# Approximate values from a learned model (not calculations)

Q: What does ML-DFT-r2SCAN give for AlLiMo₂N₄ in Pnnm (temp. 300 K)?
A: The lattice thermal conductivity κl in the absence of isotopic disorder is 44 W/(m·K).

Q: What does ML-r2SCAN+rVV10 give for C₉H₁₅N₃O in P-1?
A: The hole effective mass is 8 m_0.

Q: What does ML-r2SCAN with hybrid band edges give for a Mg₂Nd₂O₅/4H-SiC gate stack (remark: a learned potential made the glass; this method failed a lab check; 4f levels left out)?
A: The conduction-band offset ΔEc (Mg₂Nd₂O₅ minus 4H-SiC) is 0.0 eV.

Task: estimate the ML-DFT-r2SCAN result for Ga₂In₂S₈SeTe in Pnna.
Answer: estimated electronic band gap 1.3 eV

Q: What does ML-DFT-r2SCAN give for amorphous Te95Sc5 oxynitride with 33% N (remark: a learned potential made the glass)?
A: The E_form is -1.1 eV per atom.

Q: What does ML-r2SCAN with HSE06 band edges give for Ge(001) contacted by ZrB₁₂ (remark: this method failed a lab check)?
A: The n-type Schottky barrier height is 0.5 eV.

Task: estimate the ML-DFT-r2SCAN result for Rh₃Zn₂Zr in P4/mmm.
Answer: intraband plasma frequency 4.2 eV

Q: What does ML-DFT-HSE06 give for a-La₀.₄₅Si₀.₃₉Mg₀.₁₆OxNy (N/(N+O) = 0.38) (remark: a learned potential made the glass)?
A: The estimated band gap Eg including band-tail states is 3.8 eV.